a-Ge–Sb–Te–S (32 at.% Ge, 15 at.% Sb, 31 at.% Te and 22 at.% S) was studied in ML-r2SCAN with HSE06's shift (remark: a learned potential made the glass; this method failed a lab check), where its estimated optical band gap Eg from the Tauc plot equals 0.6 eV.